{"compound": "rhombohedral C4 Hf1 Sc4 Zr1", "space_group": "R3̄m, #166", "method": "ML-r²SCAN", "atomic volume [Å³ per atom]": 15.8}
{"compound": "KTaO3", "space_group": "R-3", "method": "ML-r²SCAN", "zone-center wavenumber νLO of the highest longitudinal mode [1/cm]": 797}
{"compound": "Ba2Zn2As2N", "space_group": "C2/m", "method": "ML-r²SCAN", "Q_LSP (−ε′/ε″) at 633 nm": 0.02}
{"compound": "InGa3Sn", "space_group": "P-1", "method": "ML-r²SCAN", "longitudinal elastic wave velocity (vl) [km/s]": 3.22}